A fitted model's guesses for possibly hypothetical materials (not simulated directly):

ML-r²SCAN run on tetragonal BaMg₂Sn (I4/mmm, #139), v(Sn)⁰ defect, under tin-rich conditions finished: defect formation energy = 2.08 eV